Surrogate-model predictions for possibly hypothetical materials.

According to ML-r2SCAN, a neutral Ta vacancy in Ta6RuRh (#139) (tantalum-rich environment) has a formation energy of 2.86 eV.
According to ML-PBEsol, a neutral P vacancy in Zr3NbP4 (#12) (phosphorus-rich environment) has a formation energy of 3.17 eV.
According to ML-r2SCAN, a neutral Mg vacancy in Mg5Co3 (#229) (magnesium-rich environment) has a formation energy of 0.96 eV.
According to ML-r2SCAN+rVV10, a neutral Te vacancy in ordered Rb0.5Na0.5ScTe2 (#12) (tellurium-rich environment) has a formation energy of 3.71 eV.
According to ML-r2SCAN, a neutral O vacancy in SrSi4O9 (#150) (oxygen-rich environment) has a formation energy of 5.89 eV.
According to ML-r2SCAN+rVV10, a neutral Se vacancy in KTlHfSe3 (#15) (selenium-rich environment) has a formation energy of 3.70 eV.
At the ML-r2SCAN level, a neutral O vacancy in Fe2Hf5O12 (P1) (O-rich) shows a formation energy of 5.89 eV.
According to ML-r2SCAN, a neutral O vacancy in AgScO2 (R-3m) (O-rich) has a formation energy of 4.73 eV.
At the ML-r2SCAN level, a neutral Zr vacancy in Zr2Cr4Ge5 (#72) (zirconium-rich environment) shows a formation energy of 2.44 eV.
According to ML-r2SCAN, a neutral Sb vacancy in Sc6SbS4 (#63) (antimony-rich environment) has a formation energy of 3.35 eV.
At the ML-r2SCAN+rVV10 level, a neutral Co vacancy in Th8Co3SiSe4 (#166) (cobalt-rich environment) shows a formation energy of 1.10 eV.
At the ML-r2SCAN level, a neutral B vacancy in Ga2AlB3 (#12) (boron-rich environment) shows a formation energy of 1.15 eV.
According to ML-r2SCAN, a neutral Ir vacancy in RuIrO5 (#12) (iridium-rich environment) has a formation energy of 4.91 eV.
At the ML-r2SCAN level, a neutral Pd vacancy in ScPdZn (Pnma) (Pd-rich) shows a formation energy of 2.28 eV.
According to ML-HSE06, a neutral O vacancy in BeGeO3 (#148) (oxygen-rich environment) has a formation energy of 5.08 eV.
According to ML-r2SCAN, a neutral S vacancy in Tb3ScS6 (#206) (sulfur-rich environment) has a formation energy of 4.63 eV.
At the ML-r2SCAN+rVV10 level, a neutral As vacancy in Cs2Rb2CdAs2 (#166) (arsenic-rich environment) shows a formation energy of 2.22 eV.
According to ML-r2SCAN+rVV10, a neutral O vacancy in In2GeO (#166) (oxygen-rich environment) has a formation energy of 3.00 eV.
According to ML-r2SCAN, a neutral N vacancy in Cr3Co2N (#213) (nitrogen-rich environment) has a formation energy of 2.36 eV.
According to ML-r2SCAN, a neutral Ti vacancy in PtTi7O16 (P1) (Ti-rich) has a formation energy of 12.15 eV.
According to ML-r2SCAN, a neutral N vacancy in Th4MoN5 (I4/m) (N-rich) has a formation energy of 3.32 eV.
According to ML-r2SCAN, a neutral O vacancy in Na2CrO2 (#164) (oxygen-rich environment) has a formation energy of 5.52 eV.
At the ML-r2SCAN+U level, a neutral O vacancy in MgCoSi2O6 (#15) (oxygen-rich environment) shows a formation energy of 6.01 eV.
At the ML-r2SCAN level, a neutral Be vacancy in BeCuCl4 (I4/mcm) (Be-rich) shows a formation energy of 5.38 eV.